# Machine-learning estimates for possibly hypothetical materials

ML-r2SCAN predicts that Sm2ZrO5 (Pnma) has an average LO phonon energy of 69.0 meV.

ML-r2SCAN predicts that CuScN2 (R-3m) has an average LO phonon energy of 60.0 meV.

ML-r2SCAN+rVV10 and r2SCAN gives POF (Pbca) an average LO phonon energy of 71.9 meV.

ML-r2SCAN+rVV10 and r2SCAN gives K6OCl4 (P4/mnc) an average LO phonon energy of 28.4 meV.

ML-r2SCAN gives Y2CuBO4 (P-6m2) an average LO phonon energy of 57.3 meV.

ML-r2SCAN gives Mg3TiO5 (Cmme) an average LO phonon energy of 81.6 meV.

ML-r2SCAN+rVV10 and r2SCAN predicts that CdGa3Ag3Ge3S13 (I212121) has an average LO phonon energy of 30.8 meV.

ML-r2SCAN predicts that SrSi(PO4)2 (C2/m) has an average LO phonon energy of 61.9 meV.